Approximate values from a learned model for possibly hypothetical materials (not calculations):

Calculations on Th₄MoO₁₀ [R-3m] with ML-r²SCAN+U yield an effective mass of a hole (m*_h) of 5 m_e.
With ML-r²SCAN+U, we obtain for TaTi₃Co₄O₁₆ [Pmmn] an effective mass of a hole (m*_h) of 3 m_e.
Calculations on Ba₂LaNbO₆ [I4/m] with ML-r2SCAN yield an effective mass of a hole (m*_h) of 3.0 m_e.
With ML-r²SCAN+rVV10, we obtain for CaMnTe₂ [P4₂/nnm] an effective mass of a hole (m*_h) of 0.7 m_e.
With ML-r²SCAN+rVV10, we obtain for MoSO [P-6m2] an effective mass of a hole (m*_h) of 0.9 m_e.
With ML-r²SCAN+rVV10, we obtain for Tc₃Se₄I [P4₂/m] an effective mass of a hole (m*_h) of 2.0 m_e.
Calculations on SnS2Br2 [P-1] with ML-r²SCAN+rVV10 yield an effective mass of a hole (m*_h) of 1.6 m_e.
Calculations on C₆H₆BiCl₄N₃ [P-1] with ML-r²SCAN+rVV10 yield an effective mass of a hole (m*_h) of 5 m_e.